Rough figures, taken from calculations and perturbed at random

hexagonal La2O3, Ge_i diffusion, neutral
functional: approximate r2SCAN
remark: The lowest form's or the saddle's largest moves, in the smaller cell and then in HSE06, add up to over 0.8 Å, so HSE06's value is less sure
migration barrier (within the (0 0 1) plane): 1.14 eV

InGaZnO4 (space group P2/m, No. 10), Al_Zn-V_Zn complex, an ordered alloy
functional: approximate HSE06
binding energy (positive if they attract) (Al_Zn(+1) + v_Zn(-2) → Al_Zn–v_Zn(-1)): 0.65 eV